Machine-learning estimates, not calculations

crystal	theory	remark	interfacial work of separation [J/m2]
CaGeN$_2$(110) covered by RbLuS$_2$(0001)	estimated r2SCAN+rVV10	-	0.23
Pnma IrGe(001) on Fm-3m MnS(100)	estimated r2SCAN+rVV10	this method failed a lab check: work of separation	1.11
RuAl$_2$(001) covered by Ta(110)	estimated r2SCAN+rVV10	this method failed a lab check: work of separation	4.29
P6/mmm LaGa2(10-12) on I41/amd Sn(100)	estimated r2SCAN+rVV10	-	1.72